orthorhombic Ca4Ti4Cu2PdO17 (Pmn21)
functional: ML-r2SCAN meta-GGA
high-frequency dielectric constant: 8.4

BaCd2Ni3Rh4Se12 (P-1)
functional: ML-r2SCAN meta-GGA
high-frequency dielectric constant: 17.1

monoclinic lead scandium ruthenium oxide Pb2ScRuO6 (C2/m)
functional: ML-HSE06 hybrid DFT
high-frequency dielectric constant: 7.53

rhombohedral Rb2CaZn2P2H12 (R-3m)
functional: ML-r2SCAN meta-GGA
r2SCAN electronic dielectric constant: 3.09

trigonal silver indium gallium oxide Ag2InGaO4 (P-3m1)
functional: ML-HSE06 hybrid DFT
high-frequency dielectric constant: 4.82

rhombohedral Ca2MnVB2O8 (R3m)
functional: ML-r2SCAN+U and HSE06
high-frequency dielectric constant: 3.54

trigonal GeSi2N4 (P-3m1)
functional: ML-HSE06 hybrid DFT
high-frequency dielectric constant: 4.18

triclinic Ba5MgSbAs3 (P1)
functional: ML-HSE06 hybrid DFT
high-frequency dielectric constant: 7.98

pyrochlore Pr2Hf2O7
functional: ML-HSE06, on the structure from r2SCAN
ε∞ (HSE06): 4.06

tetragonal beryllium gallium aluminum telluride BeGaAlTe4 (I-4)
functional: ML-r2SCAN and r2SCAN+rVV10
high-frequency dielectric constant: 8.1

orthorhombic Ga2GeO5 (Pnma)
functional: ML-r2SCAN and HSE06
high-frequency dielectric constant: 3.38

orthorhombic rubidium silver niobium sulfide Rb2AgNbS4 (Fddd)
functional: ML-r2SCAN and r2SCAN+rVV10
high-frequency dielectric constant: 4.01

PbNb2O6 (Pbcn)
functional: ML-HSE06 hybrid DFT
high-frequency dielectric constant: 4.92

triclinic K2PtCl4F2 (P1)
functional: ML-r2SCAN and HSE06
high-frequency dielectric constant: 2.78

monoclinic barium vanadium oxide BaV2O6 (C2/m)
functional: ML-r2SCAN meta-GGA
high-frequency dielectric constant: 3.85

V2(PO4)3 (R-3)
functional: ML-r2SCAN+U and HSE06
high-frequency dielectric constant: 4.07

monoclinic Cu2ZnSiTeSe3 (Cm)
functional: ML-r2SCAN meta-GGA
high-frequency dielectric constant: 9.1

triclinic barium titanium oxide Ba2Ti3O8 (P-1)
functional: ML-r2SCAN and HSE06
high-frequency dielectric constant: 3.98

CuScSe2 (C2/m)
functional: ML-r2SCAN meta-GGA
high-frequency dielectric constant: 10.2

orthorhombic scandium magnesium tantalum nitride ScMg2TaN4 (Pmn21)
functional: ML-r2SCAN meta-GGA
high-frequency dielectric constant: 5.17

tetragonal strontium cerium zinc sulfide SrCe2ZnS5 (I4/mcm)
functional: ML-HSE06 hybrid DFT
high-frequency dielectric constant: 5.98

triclinic C30H30N2O16Y2 (P-1)
functional: ML-r2SCAN meta-GGA
high-frequency dielectric constant: 2.82

monoclinic strontium lanthanum tantalum oxide SrLaTaO5 (C2/c)
functional: ML-HSE06 hybrid DFT
high-frequency dielectric constant: 3.66

triclinic copper cadmium oxide Cu2CdO4 (P-1)
functional: ML-r2SCAN meta-GGA
r2SCAN electronic dielectric constant: 9.2